formula  method  remark  result
I-42d ZnGeP2(110) deposited on F-43m AlAs(110)  ML-r2SCAN+rVV10 with HSE06 band edges  -  valence band offset Ev(ZnGeP2) − Ev(AlAs) 0.26 eV
F-43m GaSb(110) on Fm-3m PbF2(110)  ML-r2SCAN+rVV10 with HSE06 band edges  -  valence band offset Ev(GaSb) − Ev(PbF2) 3.96 eV
P21/m PbTi3O7(001) deposited on P-3m1 ZrSe2(0001)  ML-r2SCAN+rVV10 with HSE06 band edges  -  valence band offset Ev(PbTi3O7) − Ev(ZrSe2) -0.83 eV
Fm-3m NaCl(100) on I-42d CuAlS2(101)  ML-r2SCAN+rVV10 with HSE06 band edges  -  valence band offset Ev(NaCl) − Ev(CuAlS2) -2.92 eV
P63mc ZnS(10-10) [4H polytype] deposited on P42/mnm SnO2(100)  ML-r2SCAN+rVV10 with HSE06 band edges  -  valence band offset Ev(ZnS) − Ev(SnO2) 2.06 eV
Pn-3m Cu2O(110) deposited on Pnma CsPbBr3(010), fit 2  ML-r2SCAN+rVV10 with HSE06 band edges  -  valence band offset Ev(Cu2O) − Ev(CsPbBr3) 0.22 eV
P42/nmc HfO2(001) deposited on I-42d ZnSnAs2(100)  ML-r2SCAN+rVV10 with HSE06 band edges  -  valence band offset Ev(HfO2) − Ev(ZnSnAs2) -4.21 eV
R-3m KPrS2(10-11) deposited on Fd-3m Ge(111)  ML-r2SCAN+rVV10 with HSE06 band edges  4f levels left out  valence band offset Ev(KPrS2) − Ev(Ge) -2.22 eV